Estimates, from a fitted model

Columns: ML-estimated formation enthalpy per atom [eV/atom]; ML-estimated mean atomic volume [Å³]; ML-estimated highest phonon frequency [cm⁻¹]; ML-estimated bulk modulus [GPa]
CaFeSiO4F -2.93 11.51 983 118
Si0.8Ge0.2O2 -2.92 12.75 1174 45.6
ytterbium digermanide [Cmcm] -0.61 20.9 222 69
Pr3Mg2SbO9 -3.15 12.45 694 147
DyCo7C3O15 -1.68 10.39 1436 136
Ni2As -0.29 12.21 279 165
Tl5S -0.15 29.0 171 23.9
InW3 0.19 16.62 247 241